ML-DFT-HSE06 predicts that Rb3LaSb2O6 (P-3m1) has a predicted lowest direct bandgap of 4.29 eV.
ML-DFT-HSE06 gives Ga2GeSe3 (P-1) a predicted lowest direct bandgap of 1.57 eV.
ML-r²SCAN+U predicts that InRa2FeO5 (Cmc21) has a predicted lowest direct bandgap of 2.69 eV.
ML-r²SCAN+U+rVV10 predicts that Ba2SrF6 (Cmce) has a predicted lowest direct bandgap of 7.33 eV.
ML-r²SCAN+rVV10 gives Ca4GeSe5 (I4) a predicted lowest direct bandgap of 2.52 eV.
ML-DFT-HSE06 predicts that Ta3Co3GaSiAs (C2221) has a predicted lowest direct bandgap of 1.62 eV.
ML-DFT-HSE06 gives KMnAsF6 (P312) a predicted lowest direct bandgap of 5.27 eV.
ML-r²SCAN+U gives TiBiO3 (C2/m) a predicted lowest direct bandgap of 0.93 eV.
ML-DFT-r2SCAN predicts that NaCa4Sc2B8O18ICl2 (P42nm) has a predicted lowest direct bandgap of 4.36 eV.
ML-DFT-HSE06 predicts that Pd3SnO8 (R-3m) has a predicted lowest direct bandgap of 2.97 eV.
ML-DFT-r2SCAN gives LaSiBO5 (P-4) a predicted lowest direct bandgap of 5.41 eV.
ML-DFT-HSE06 predicts that Ba6CaTlBi3As2 (P-1) has a predicted lowest direct bandgap of 0.83 eV.
ML-DFT-HSE06 predicts that Ba3Sr10Mg3MnV6O33 (C2/m) has a predicted lowest direct bandgap of 3.21 eV.
ML-DFT-r2SCAN gives Ba2SrO3 (P-3m1) a predicted lowest direct bandgap of 2.78 eV.
ML-DFT-HSE06 gives BaSc2Se4 (Pnma) a predicted lowest direct bandgap of 1.79 eV.
ML-r²SCAN+U predicts that RbNa2VO4 (P21/m) has a predicted lowest direct bandgap of 4.46 eV.
ML-r²SCAN+U predicts that CaMoF6 (C2/m) has a predicted lowest direct bandgap of 1.92 eV.
ML-r²SCAN+rVV10 gives ordered Cs0.25Rb0.75Cl (Cmmm) a predicted lowest direct bandgap of 5.48 eV.
ML-DFT-HSE06 predicts that Fr2KGdI6 (Fm-3m) has a predicted lowest direct bandgap of 4.23 eV.
ML-r²SCAN+rVV10 gives TiPSe3 (C2/m) a predicted lowest direct bandgap of 0.45 eV.
ML-DFT-HSE06 predicts that Ag2HgZrTe2S2 (Pc) has a predicted lowest direct bandgap of 1.47 eV.
ML-r²SCAN+rVV10 gives GeB5CP5 (P3m1) a predicted lowest direct bandgap of 2.10 eV.
ML-DFT-r2SCAN predicts that KSr3RhO6 (R-3c) has a predicted lowest direct bandgap of 0.24 eV.
ML-r²SCAN+U gives Ni4Nb2O9 (Pnna) a predicted lowest direct bandgap of 2.95 eV.
ML-DFT-r2SCAN gives KTiWO6 (C2/c) a predicted lowest direct bandgap of 1.69 eV.
ML-r²SCAN+U gives Fr2Fe3Cl4F10 (P-1) a predicted lowest direct bandgap of 0.52 eV.
ML-r²SCAN+U+rVV10 predicts that CsLaCrBr6 (C2) has a predicted lowest direct bandgap of 1.86 eV.
ML-DFT-HSE06 gives Ca3SnPbS5 (Cmme) a predicted lowest direct bandgap of 1.77 eV.
ML-r²SCAN+U+rVV10 gives magnesium dimolybdate (P21/c) a predicted lowest direct bandgap of 4.09 eV.
ML-HSEsol predicts that La3CrO6 (R-3) has a predicted lowest direct bandgap of 4.51 eV.
ML-DFT-r2SCAN predicts that BaSrB2Se5 (P63/m) has a predicted lowest direct bandgap of 2.50 eV.
ML-DFT-HSE06 gives K3ZrTl3Cd3Si2S15 (P-1) a predicted lowest direct bandgap of 2.46 eV.